Properties predicted by machine learning (not simulated directly).

With ML-r2SCAN, we obtain for Ni₃AgO₂S₃ (Pnma, No. 62) (remark: without LO-TO splitting) an ω_max(Γ) of 681 cm^-1.
With ML-r2SCAN, we obtain for RbTl₇H₈S₈ (P2₁/c, No. 14) a static dielectric constant ε0 of 26.5.
Calculations on Pmmn RuB2(100) on P21/c XeF3(11-1) with ML-r²SCAN+rVV10 (remark: this method failed a lab check) yield an ideal work of separation of 3.75 J/m².
Calculations on Co2TaAl (P4/mmm) with ML-r²SCAN, quasi-harmonic to first order yield a mean linear thermal expansion coefficient at 300 K from r2SCAN of 7.4 10⁻⁶/K.
Calculations on a-B–C–N (24 at.% B, 48 at.% C and 28 at.% N, ρ = 2.769 g/cm³) with ML-r²SCAN+rVV10 (remark: a learned potential made the glass) yield a formation energy of -0.09 eV/atom.
Calculations on Pb (001) deposited on wurtzite-type BeO (11−20) with ML-r²SCAN+rVV10 with HSE06 band edges yield a Schottky barrier to the conduction band of 4.71 eV.
Calculations on Li₃BSe₃ (Pnma, No. 62) with ML-r2SCAN yield an ε∞ of 3.91.
Calculations on the (0001) surface of Mg₂RuSn (P6₃/mmc, No. 194) with ML-r2SCAN yield a workfunction of 3.16 eV.
Calculations on Cc Ga2Se3(010) on F-43m GaSb(110) with ML-r²SCAN+rVV10 with HSE06 band edges yield a valence-band offset (Ga₂Se₃ minus GaSb) of -1.18 eV.
Calculations on the (001) surface of Mn2ZnAu2 (I4/mmm) with an ML model of the study of adsorption in HSE06 (starting from r²SCAN's structures) yield an adsorption energy E_ads of CO calculated with the HSE06 hybrid functional of -0.47 eV.
With ML-HSE06 with spin–orbit coupling, we obtain for ZnSe0.875Te0.125/Al0.4375Ga0.5625As on GaAs(001) (remark: this method failed a lab check) a conduction-band offset (Al₀.₄₃₇₅Ga₀.₅₆₂₅As minus ZnSe₀.₈₇₅Te₀.₁₂₅) of 0.32 eV.
Calculations on the (10-11) surface of GeSi39C40 (P3m1) with ML-r2SCAN yield a γ_surf of 3.49 J/m².